Values estimated by a neural network for possibly hypothetical materials (not first-principles results):

At the ML-r2SCAN+rVV10 level, Cs3NaPu2S6 (space group C2/m) shows a formation energy of -1.73 eV per atom.
At the ML-r²SCAN level, Ag7Ga4Mg9Zn3 (space group P2_1/c) shows a shear modulus μ of 28.3 GPa.
According to ML-r2SCAN with HSE06 band edges, fluorine replacing oxygen in Al3B4O12Y (space group R32) (defect formation energy minimized over growth conditions) (remark: further charges may be stable) has a defect formation energy at mid-gap of 0.89 eV.
According to ML-r²SCAN, the (101) surface of Si5Cu2O8 (space group I4/mmm) (from the bulk band edges) has an ionisation energy of 5.53 eV.
At the ML-r²SCAN level, Sc3AuIr2 (space group P4/mmm) shows a resistivity ρ at 300 K of 10.8 μΩ cm.
At the ML-r²SCAN level, Ge4Sc5 (space group P4_12_12) shows a predicted electronic band gap of 0.00 eV.
According to ML-r²SCAN, the Pt3Zn/InGaP2 (110) metal-semiconductor junction has a γ_int of -0.10 J/m^2.
At the ML-r2SCAN+rVV10 level, RbHoSe2 (10-14) covered by RbI (110) (remark: this method failed a lab check) shows a work of separation per unit area of 0.31 J/m^2.
According to ML-r²SCAN, LiPS3 (space group C2/m) has an electronic contribution to the dielectric constant of 4.68.
According to ML-HSE06, BiO7Y3 (space group Cmcm) has a predicted electronic band gap of 2.94 eV.
At the ML-r2SCAN+rVV10 level, GeS4Y(110) (space group P4_2/nmc) shows an electron work function of 5.51 eV.
According to ML-r2SCAN+rVV10 with HSE06 band edges, Cu2SnTe3 (010) deposited on SrS (100) (remark: this method failed a lab check) has an electron barrier height of 1.92 eV.